Approximate values from a learned model for materials that may not exist.

Task: estimate the ML-r²SCAN with HSE06 band edges result for Mn on Ni's site in BaNiO2 (Cmcm) (remark: further charges may be stable).
Answer: charge-state transition level (1+/0) referenced to the VBM 1.3 eV

Q: What does ML-DD-RSH-CAM give for interstitial H in AlTaO4 (Pbcn) (remark: further charges may be stable)?
A: The charge-state transition level (1+/0) referenced to the VBM is 5.4 eV.

Q: What does ML-r²SCAN+rVV10 with HSE06 band edges give for Cd-site In (In(Cd)) in Mg2HgCdSe4 (I-42m) (remark: further charges may be stable)?
A: The charge-state transition level (1+/0) referenced to the VBM is 2.0 eV.

Task: estimate the ML-r²SCAN with HSE06 band edges result for interstitial Se in HgMg4Se5 (R3m) (remark: further charges may be stable).
Answer: charge-state transition level (1+/0) referenced to the VBM 0.4 eV

Q: What does ML-r²SCAN with HSE06 band edges give for a P-on-Al antisite (P(Al)) in K4Mg11Be2Al2P12 (P3m1) (remark: further charges may be stable)?
A: The charge-state transition level (1+/0) referenced to the VBM is 0.9 eV.

Q: What does ML-r²SCAN with HSE06 band edges give for C vacancy in Sr4C7 (P21/c) (remark: further charges may be stable)?
A: The charge-state transition level (1+/0) referenced to the VBM is 1.3 eV.

Task: estimate the ML-r²SCAN with HSE06 band edges result for Hf-site Y (Y(Hf)) in Ca6HfO8 (Fm-3m) (remark: further charges may be stable).
Answer: charge-state transition level (1+/0) referenced to the VBM 0.7 eV

Q: What does ML-r²SCAN with HSE06 band edges give for Sr-site Nd (Nd(Sr)) in SrYF5 (C2/c) (remark: further charges may be stable; 4f levels left out)?
A: The charge-state transition level (1+/0) referenced to the VBM is 8.3 eV.